Approximate values from a learned model for materials that may not exist.

rhombohedral C₂InO₆Rb (R3̄) by ML-r2SCAN => bulk modulus 51.4 GPa
orthorhombic As₃Se₂Sn₁₀ (Cmme) by ML-r2SCAN => bulk modulus 48.3 GPa
monoclinic C₁₆H₁₇NSi (P2₁/m) by ML-r2SCAN+rVV10 => bulk modulus 10.5 GPa
tetragonal AuOTi₂Zr (P4/mmm) by ML-r2SCAN => bulk modulus 168 GPa
rhombohedral Be₃MgS₄ (R3m) by ML-r2SCAN => bulk modulus 83 GPa
orthorhombic CrGaNiO₄ (Imma) by ML-r2SCAN+U => bulk modulus 206 GPa
orthorhombic FeGa₆Mn₅ (Immm) by ML-r2SCAN => bulk modulus 97 GPa
Ca2MoSe3 (P-1) by ML-r2SCAN+rVV10 => bulk modulus 60 GPa
hexagonal BaO₆PoRu (P6₃/mmc) by ML-r2SCAN+U => bulk modulus 81 GPa
triclinic C₉H₈O₄S (P1̄) by ML-r2SCAN+rVV10 => bulk modulus 14.1 GPa
orthorhombic CsNiSiTe₄ (Fmm2) by ML-r2SCAN => bulk modulus 13.9 GPa
tetragonal Mn₁₀Ni₄Pt₆Sn₅ (I4mm) by ML-r2SCAN => bulk modulus 131 GPa